Machine-learning estimates, not calculations

estimated r2SCAN+rVV10 gives the cubic ScSb(100)/cubic RhSi(100) interface a W_sep of 1.64 J m⁻².
estimated r2SCAN+rVV10 gives the cubic PbS(110)/cubic MgAl2O4(100) interface a W_sep of 1.03 J m⁻².
estimated r2SCAN+rVV10 predicts that the TiSi2(021) (Cmcm)/hexagonal MoP(10-11) interface has a W_sep of 3.08 J m⁻².
estimated r2SCAN+rVV10 gives P6/mmm ThNi2(10-11) on Fm-3m Al(100) a W_sep of 3.01 J m⁻².
estimated r2SCAN+rVV10 predicts that P4/nmm SrTiN2(001) on Cmcm InPO4(011) has a W_sep of 1.43 J m⁻².
estimated r2SCAN+rVV10 predicts that the orthorhombic NbB(010)/orthorhombic Ag3PSe4(010) interface (remark: this method failed a lab check: work of separation) has a W_sep of 2.81 J m⁻².
estimated r2SCAN+rVV10 predicts that Fm-3m Co(110) on P21/c MoO2(100) has a W_sep of 2.14 J m⁻².
estimated r2SCAN+rVV10 gives the calcium hexaboride-structured YB6(111)–Tl(0001) interface (remark: this method has passed no lab check, and failed one on pairs that react) a W_sep of 0.74 J m⁻².
estimated r2SCAN+rVV10 predicts that Pnma FeB(110) on Fm-3m Al(111) has a W_sep of 3.09 J m⁻².
estimated r2SCAN+rVV10 predicts that Fd-3m ScNi2(111) on P6/mmm LaZn5(10-10) has a W_sep of 3.18 J m⁻².
estimated r2SCAN+rVV10 gives the rhombohedral KHoS2(10-11)/cubic C(100) interface a W_sep of 1.17 J m⁻².
estimated r2SCAN+rVV10 gives the cubic Mo3Si(110)/orthorhombic Ag2BaSnSe4(001) interface (remark: this method failed a lab check: work of separation) a W_sep of 2.42 J m⁻².
estimated r2SCAN+rVV10 gives P6/mmm HfB2(11-20) on P4/nmm SrTiN2(001) (remark: this method failed a lab check: work of separation) a W_sep of 1.35 J m⁻².
estimated r2SCAN+rVV10 gives the hexagonal Ti(10-10)/cubic SnTe(100) interface (remark: this method failed a lab check: work of separation) a W_sep of 2.49 J m⁻².
estimated r2SCAN+rVV10 gives the cubic MgCu2(110)/cubic BAs(110) interface (remark: this method failed a lab check: work of separation) a W_sep of 2.16 J m⁻².
estimated r2SCAN+rVV10 predicts that the hexagonal Hf(0001)/hexagonal Hf5Ge3(10-10) interface has a W_sep of 3.88 J m⁻².
estimated r2SCAN+rVV10 predicts that Pm-3m ScRh3(111) on Fd-3m Ge(111) (remark: this method failed a lab check: work of separation) has a W_sep of 2.82 J m⁻².
estimated r2SCAN+rVV10 gives the trigonal HfTe2(0001)/cubic DyH2(111) interface a W_sep of 0.9 J m⁻².
estimated r2SCAN+rVV10 gives Fm-3m VH2(110) on I4/mcm Ta2B(001) a W_sep of 3.78 J m⁻².
estimated r2SCAN+rVV10 predicts that Pm-3m NdHg(110) on Ia-3 Tm2O3(110) (remark: this method failed a lab check: work of separation) has a W_sep of 2.3 J m⁻².
estimated r2SCAN+rVV10 predicts that the tetragonal WSi2(001)/rhombohedral B6As(10-11) interface (remark: this method failed a lab check: work of separation) has a W_sep of 3.11 J m⁻².
estimated r2SCAN+rVV10 predicts that the cubic Nb(110)/hexagonal NbB2(0001) interface has a W_sep of 6.19 J m⁻².
estimated r2SCAN+rVV10 predicts that the tetragonal CoPt(001)/orthorhombic FeP2(001) interface (remark: this method failed a lab check: work of separation) has a W_sep of 3.82 J m⁻².
estimated r2SCAN+rVV10 predicts that the monoclinic MoO2(10-1)/hexagonal K3As(0001) interface (remark: this method failed a lab check: work of separation) has a W_sep of 1.04 J m⁻².
estimated r2SCAN+rVV10 predicts that the X2 oxyorthosilicate-structured Y2SiO5(−111)–Ti(0001) interface (remark: this method failed a lab check: a work of adhesion's change between two substrates) has a W_sep of 1.98 J m⁻².
estimated r2SCAN+rVV10 gives the orthorhombic CuSe2(010)/tetragonal SrGa4(112) interface a W_sep of 1.11 J m⁻².
estimated r2SCAN+rVV10 predicts that the cubic PrPt2(100)/orthorhombic Bi2TeO5(100) interface (remark: this method failed a lab check: work of separation) has a W_sep of 2.34 J m⁻².
estimated r2SCAN+rVV10 gives the orthorhombic Nb2C(201)/trigonal PtSe2(0001) interface a W_sep of 2.03 J m⁻².
estimated r2SCAN+rVV10 gives the tetragonal ZrS(001)/hexagonal GaN(10-10) interface (remark: this method failed a lab check: work of separation) a W_sep of 1.33 J m⁻².
estimated r2SCAN+rVV10 predicts that the cubic VRh3(110)/orthorhombic Ta3N5(110) interface (remark: this method failed a lab check: work of separation) has a W_sep of 2.81 J m⁻².
estimated r2SCAN+rVV10 predicts that R-3m Ba2NF(0001) on R-3m TlSbTe2(01-12) has a W_sep of 0.45 J m⁻².
estimated r2SCAN+rVV10 gives the rhombohedral PtCoO2(0001)/trigonal PtS2(0001) interface (remark: this method failed a lab check: work of separation) a W_sep of 2.72 J m⁻².